{"compound": "film of VPt on Si(111)", "method": "ML-r²SCAN with HSE06 band edges", "remark": "this method failed a lab check", "φBn [eV]": 0.65}
{"compound": "UTiNi2Zn18Al4", "space_group": "I4/mcm", "method": "ML-DFT-r2SCAN", "modulus of rigidity [GPa]": 54}
{"compound": "PtGeSe", "space_group": "Pca21", "system": "nitrogen dopant on a selenium site (N_Se)", "method": "ML-r²SCAN with HSE06 band edges", "remark": "further charges may be stable", "(+/0) CTL above the VBM [eV]": 0.11}
{"compound": "Ho9InGa2O18", "space_group": "Cmc21", "method": "ML-DFT-r2SCAN", "valence-band hole effective mass [m₀]": 4.5}
{"compound": "(100) molybdenum triselenide surface", "space_group": "Pna21", "system": "from the bulk band edges", "method": "ML-DFT-r2SCAN", "ionisation energy [eV]": 5.25}
{"compound": "Zr5Si3As", "space_group": "P63/mcm", "system": "(11-22) surface", "method": "ML-BEEF-vdW, on RPBE's structures", "ΔE_CO* (BEEF-vdW) [eV]": -2.13}
{"compound": "R-3m Sr2NI(10-14) grown on F-43m TiPtSn(100)", "method": "ML-r²SCAN+rVV10", "remark": "this method failed a lab check", "work of separation W_sep [J m⁻²]": 1.30}
{"compound": "Ca3La4O9", "space_group": "Cc", "method": "ML-DFT-r2SCAN", "isotropic average of the lattice thermal conductivity tensor at 300 K without isotopic disorder (phonon Boltzmann equation, r2SCAN meta-GGA) [W/m-K]": 1.68}
{"compound": "Na2LiTaNb2O6", "space_group": "Immm", "method": "ML-r²SCAN+U", "valence-band hole effective mass [m₀]": 0.85}
{"compound": "I4/mcm SrS2(001) covered by P-6m2 MoP(10-11), lattice match 3", "method": "ML-r²SCAN+rVV10 with HSE06 band edges", "remark": "this method failed a lab check", "φBn [eV]": 1.78}
{"compound": "amorphous Si0.358C0.388N0.254:H (33 at.% H, 2.464 g/cc)", "method": "ML-DFT-r2SCAN", "remark": "a learned potential made the glass", "static relative permittivity εr": 7.19}
{"compound": "(10-12) SnIn4N3 surface", "space_group": "P63/mmc", "method": "ML-DFT-r2SCAN", "workfunction [eV]": 4.12}
{"compound": "V(110) on SrO(110) (rock salt structure)", "method": "ML-r²SCAN+rVV10 with HSE06 band edges", "φBn [eV]": 0.50}
{"compound": "C10H13ClN6O3", "space_group": "P-1", "method": "ML-r²SCAN+rVV10", "bulk elastic modulus [GPa]": 15.3}
{"compound": "Pb5HfO8", "space_group": "P2/m", "method": "ML-r²SCAN+U", "bulk elastic modulus [GPa]": 41.5}
{"compound": "CsCr3Te3", "space_group": "P63/m", "method": "ML-DFT-r2SCAN", "ωp [eV]": 1.11}
{"compound": "InAlN2", "space_group": "Pmc21", "system": "Mg on In's site", "method": "ML-DD-RSH-CAM", "remark": "further charges may be stable", "(0/-) CTL above the VBM [eV]": 0.70}
{"compound": "amorphous BaHfOx (Ba:Hf = 96:4)", "method": "ML-r²SCAN+rVV10", "remark": "a learned potential made the glass", "dens. [g cm⁻³]": 5.59}
{"compound": "SnO2", "space_group": "P42/mnm", "system": "interstitial H", "method": "ML-DFT-HSE06", "remark": "further charges may be stable", "(+/0) CTL above the VBM [eV]": 2.84}
{"compound": "Ba3MgCd3S28", "space_group": "Cmcm", "method": "ML-DFT-r2SCAN", "modulus of rigidity [GPa]": 11.0}
{"compound": "(10-10) La3IrCu surface", "space_group": "R3", "method": "ML-DFT-r2SCAN", "surface energy per unit area [J m⁻²]": 0.78}
{"compound": "AgScSbS4", "space_group": "Imma", "system": "neutral silver vacancy (V_Ag), Ag-rich limit", "method": "ML-r²SCAN+rVV10", "formation energy [eV]": 0.98}
{"compound": "YCo2Zn20", "space_group": "Fd-3m", "method": "ML-DFT-r2SCAN", "remark": "without LO-TO splitting", "highest optical phonon frequency at Γ [cm^-1]": 264}
{"compound": "SiIr2Au", "space_group": "I4/mmm", "method": "ML-DFT-r2SCAN", "bulk elastic modulus [GPa]": 254}